Calculated results with some random noise added

corundum (alumina), C_O-Ge_Al associate / approximate HSE06 / binding energy for neutral pair from neutral constituents (energy released on pairing) 4.42 eV